Estimates from a network trained on simulations for possibly hypothetical materials (not first-principles results)

Q: What does ML-r2SCAN give for the (021) surface of PdTiGaSe2S (C222)?
A: The surface energy is 0.4 J/m².

Q: What does ML-r2SCAN with HSE06 band edges give for ScNiGa2 on Si(001) (remark: this method failed a lab check)?
A: The electron barrier is 0.2 eV.